Estimates, from a fitted model

Columns: ML-estimated heat of formation [eV atom⁻¹]; ML-estimated average atomic volume [Å³/atom]
Mo0.88Th1.12 = -0.07 24.6
monoclinic U1.07Ti1.93O6 (space group C2/m) = -3.45 12.54
PuZr2O6 (space group C2/m) = -3.69 12.54
cubic Cu2AgPuBr6 (space group Fm-3m) = -1.11 27.5
KRaLaF6 = -4.01 17.49
UCuSb4Se10 = -0.46 26.1
ThCO4 = -2.91 12.92
B6Te3Po2O22 = -1.78 12.11
monoclinic UNa8O8 (space group C2/c) = -2.15 13.70
UCuO4 = -2.48 12.98
USnO4 = -2.88 13.24
PrU3H7O13 = -2.42 11.73
UB2H2SO9 = -2.16 11.94
Th2Ga7Sn = -0.47 21.0
U2GeH4O10 = -2.24 12.77
PuS2 (plutonium disulfide) = -1.86 20.7
U2Cd17 = -0.06 22.1
Cs2MoO10U2 = -2.85 19.18
NpTl2 = -0.16 26.4
Pu31Au20 = -0.63 24.5
cubic PuSe2 (plutonium diselenide) (space group Fm-3m) = -1.62 23.3
Ag2UO4 = -1.97 14.49
U1.25Ti1.75O6 = -3.49 12.49
Sr4U3SO16 = -3.21 15.40
KUCu3 = 0.05 22.1
Tb0.1Th0.9Ir2 = -0.81 18.71
Eu3Th7 = -0.03 36.1
CsUSe3 = -1.47 32.4
PuCu3Se7 = -0.59 21.5
Y2.95Th0.05Bi5O12 = -2.28 15.99
NaPuTl2Cl6 = -1.85 29.3
ThTi2 = -0.04 22.4